trigonal K2BrF (P3m1) was studied in ML-r²SCAN, where its effective mass (holes) equals 4.8 mₑ.
tetragonal Fe2TlInS4 (I-4) was studied in ML-r²SCAN, where its effective mass (holes) equals 6.2 mₑ.
Within ML-r²SCAN+U+rVV10, orthorhombic FeBiO2F2 (Pmm2) is found to have an effective mass (holes) of 1.20 mₑ.
Rb4Cd2PbSn (Amm2) was studied in ML-r²SCAN, where its effective mass (holes) equals 1.04 mₑ.